Surrogate-model predictions

[surrogate HSE06] tetragonal strontium titanate (I4/mcm, no. 140), interstitial hydrogen atom adjacent to an interstitial lithium atom: binding energy (positive if they attract) (Fermi level at mid-gap) = -0.04 eV
[ML-HSE06] diamond-cubic Ge (Fd-3m), Sn on Ge's site next to interstitial N: binding energy (positive if they attract) (Fermi level at the conduction band's bottom) = 0.08 eV